Estimated by a model fitted to DFT

HfO2 (Pca21), In migration by the vacancy mechanism, polar orthorhombic, on Hf's site, paired with a vacancy of Hf, charge -5
functional: surrogate r²SCAN
migration barrier: 2.37 eV

cubic SiC (F-43m), manganese–vacancy pair moving on the carbon sublattice, 3C, singly negative
functional: ML-predicted r²SCAN
migration barrier: 4.79 eV

tetragonal zirconium oxide ZrO2 (P42/nmc), diffusion of interstitial gallium, tetragonal, triply positive
functional: ML-r²SCAN
migration barrier: 1.65 eV